- HgGaIn2Tl2Se5 [No. 4]: ML-r²SCANh estimated VBM–CBM gap 1.04 eV
- Pb2UO2(PO4)2 [P-1], Pb and U on each other's sites, charge: 0: ML-r2SCAN meta-GGA energy cost of swapping two nearby atoms 3.56 eV
- C28H38Cl2Cu2N2As2PtS2 [No. 2]: ML-r²SCAN+rVV10 shear elastic modulus 5.1 GPa
- potassium cobalt oxide K2CoO3 [No. 63]: ML-HSE06 hybrid DFT ΔHf -1.35 eV/atom
- SrSi(PO4)2 [C2]: ML-r2SCAN meta-GGA static εr 7.8
- F-43m GaN(110) on P-4m2 CdZnTe2(100) [zincblende (110)], fit 2: ML-r²SCAN+rVV10 (remark: this method failed a lab check) W_sep 0.73 J m⁻²
- intermetallic AgAu6Ga [No. 38]: ML-r2SCAN meta-GGA intrinsic resistivity at 300 K 10.4 uOhm cm
- intermetallic SnZn2 [No. 227], Sn–Zn exchange defect, charge: 0: ML-r2SCAN meta-GGA energy cost of swapping two nearby atoms 0.74 eV
- bilayer of Bi2Te3: ML-r²SCAN+rVV10 (remark: this method failed a lab check) work of separation W_sep 0.301 J m⁻²
- InAs1−xPx (x = 0.625)/In0.25Ga0.75As0.5Sb0.5 heterojunction, (110) orientation, at the in-plane lattice constant of GaSb: ML-HSE06 + spin-orbit coupling (remark: this method failed a lab check) conduction band lineup (In0.25Ga0.75As0.5Sb0.5 measured from InAs0.375P0.625) 0.14 eV
- intermetallic Rh6ZnIn5 (01-12) surface [No. 148]: ML-r2SCAN meta-GGA r²SCAN adsorption energy of CH3 0.77 eV
- Tl2MgWS4Cl [No. 188], temperature: 300: ML-r2SCAN meta-GGA mean κ_lat at 300 K with no phonon–isotope scattering (r2SCAN phonon BTE) 0.70 W m-1 K-1